Machine-learning estimates, not calculations

* P21/m Ta2Se3(10-1) on Pmmn Cu3Al(100): surrogate r2SCAN+rVV10 work of separation 0.89 J/m²
* ZrGe(110) [Pnma]/CrB(111) [Cmcm]: surrogate r2SCAN+rVV10 work of separation 2.71 J/m²
* R-3m KHoS2(0001) on Cmcm Ta3N5(001): surrogate r2SCAN+rVV10 work of separation 0.57 J/m²
* MoP(10-10) [P-6m2]/CaF2(111) [Fm-3m]: surrogate r2SCAN+rVV10 (remark: this method failed a lab check: work of separation) work of separation 0.3 J/m²